# Properties predicted by machine learning for materials that may not exist

ML-r2SCANh run on BiGa₃O₆ (C2, #5) (remark: without LO-TO splitting) finished: highest-frequency Γ mode without LO–TO splitting = 793 1/cm
ML-r2SCAN run on crystalline Zr₃Hf gate electrode on a-HfSiO₄, interfacial oxygen 2 nm⁻² (remark: a learned potential made the glass) finished: unrelaxed work of separation = 2.7 J m⁻²
ML-r2SCAN+rVV10 run on a-Si₁₇.₃B₁₂.₅P₄.₈O₆₅.₄ (remark: a learned potential made the glass) finished: Young's modulus = 47 GPa
ML-r2SCAN+rVV10 run on two-layer NbFeTe₄ (remark: this method failed a lab check) finished: work of separation W_sep = 0.36 J m⁻²
ML-r2SCAN+rVV10 run on P-4m2 CdZnTe2(100) [zincblende (110)] on I4/mmm NbPd3(001), fit 3 (remark: this method failed a lab check) finished: W_sep = 2.1 J m⁻²
ML-r2SCAN run on SrZrSn2O7 (C2) finished: hole mass = 3.0 mₑ
ML-r2SCAN with HSE06 band edges run on RhTe₂/Cd₂SeTe (110) contact (remark: this method failed a lab check) finished: electron injection barrier = 0.3 eV
ML-r2SCAN+rVV10 run on Ba₃P₁₄ (010)/AlInP₂ (112) [zincblende (110)], coincidence cell 3 (remark: this method failed a lab check) finished: W_sep = 0.6 J m⁻²
ML-r2SCAN+rVV10 with HSE06 band edges run on In4Te7Se3 (P2/m), Te on In's site, in the growth that favours it most (remark: further charges may be stable) finished: ΔH_f (E_F = E_VBM + E_g/2) = 0.7 eV
ML-HSE06 with spin–orbit coupling run on Al0.125Ga0.875As0.4375P0.5625/Cd0.25Mg0.75S on GaAs0.125P0.875(001) (remark: this method failed a lab check) finished: conduction-band edge of the second layer above that of the first layer = -0.2 eV
ML-r2SCAN run on largely disordered NiTl on amorphous ZrO2 (remark: a learned potential made the glass) finished: unrelaxed work of separation = 0.5 J m⁻²
ML-r2SCAN run on Ca7SnN6 (Ibam), at 300 K finished: κ_lat without phonon-isotope scattering = 2.8 W/(m K)
ML-r2SCAN+rVV10 run on Cs₄Ac₂Te₅ (P31m, #157), (10-11) slab finished: surface energy = 0.4 J m⁻²
ML-r2SCAN with HSE06's shift run on amorphous Ga25In3Se72 (remark: a learned potential made the glass; this method failed a lab check) finished: predicted optical gap E_opt from Tauc extrapolation = 1.4 eV
ML-r2SCAN run on LaPd₃Al₅ (Cmcm, #63) finished: predicted band gap = 0.0 eV
ML-r2SCAN+rVV10 run on monolayer phosphorene on Co(0001) finished: unrelaxed work of separation W_sep = 3.3 J m⁻²
ML-HSE06 run on CoCrF₅ (Immm, #71) finished: predicted band gap = 4.6 eV
ML-r2SCAN+rVV10 run on a-Ta₁₅.₈Al₁₂.₈La₅.₁O₆₆.₃ (remark: a learned potential made the glass) finished: mass per unit volume = 6.3 g/cc
ML-rev-vdW-DF2 run on Y5SbTe4 (I4/mmm), (100) surface finished: surface energy = 0.5 J m⁻²
ML-PBEsol run on Ti5Fe4In2 (Cmmm) finished: predicted band gap = 0.0 eV
ML-r2SCAN+rVV10 run on Hg₂CaMoO₆ (I4/m, #87) finished: E_f = -1.7 eV/atom
ML-r2SCAN+rVV10 run on RuTeS₄N (Cc, #9) finished: E_f = -0.1 eV/atom
ML-r2SCAN+rVV10 run on a-Ta₁₇.₉Bi₈.₈Ti₃.₆Ba₂.₃O₆₇.₄ (remark: a learned potential made the glass) finished: mass per unit volume = 7.6 g/cc
ML-r2SCAN with HSE06 band edges run on Al₂Se₃ (dialuminum triselenide) (R-3c, #167), selenium-site gold (Au_Se), in the growth that favours it most (remark: further charges may be stable) finished: ΔH_f (E_F = E_VBM + E_g/2) = 1.6 eV
ML-LDA run on K2C2 (I41/acd), (112) surface finished: surface energy = 0.3 J m⁻²
an ML model of the study of adsorption in HSE06+D4 (starting from r2SCAN's structures) run on FePt₈Zn₂ (C2/m, #12), (010) slab finished: E_ads of OH (HSE06+D4) = 0.1 eV
ML-PBEsol run on Ga3Te2S2 (Ia-3d) finished: incompressibility = 51 GPa
ML-r2SCAN run on Ni₅Ru₂Rh₇Au₂ (Fdd2, #43) finished: modulus of elasticity in shear = 95 GPa
ML-r2SCAN+rVV10 run on a-AgGeSiSe (atomic ratio Ag:Ge:Si:Se = 7:7:10:76) (remark: a learned potential made the glass) finished: Young's modulus = 17 GPa
ML-HSE06 run on GeAs3S6 (Fd-3m) finished: predicted band gap = 0.0 eV
ML-r2SCAN run on a-Si₂₄Zr₉.₃O₆₆.₇ (remark: a learned potential made the glass) finished: static relative permittivity ε_r = 6.5
ML-r2SCAN run on PtWMg₄ (P-1, #2) finished: Drude plasma frequency = 3.6 eV